ML-r2SCAN+rVV10 with HSE06 band edges gives the P-3m1 SrZn2P2(10-11)/Immm CsS(101) heterojunction a VBO (SrZn2P2 relative to CsS) of 1.68 eV. ML-r2SCAN+rVV10 with HSE06 band edges gives the Fd-3m Si(110)/R-3m CuGaO2(01-12) heterojunction a VBO (Si relative to CuGaO2) of 1.03 eV. ML-r2SCANh predicts that scandium molybdenum nitride (ScMoN3) (R3c) (remark: without LO-TO splitting) has an ω_max(Γ) of 912 cm⁻¹. ML-r2SCAN+rVV10 predicts that Bi8As16O35 (P1) has a bulk modulus of 31.2 GPa.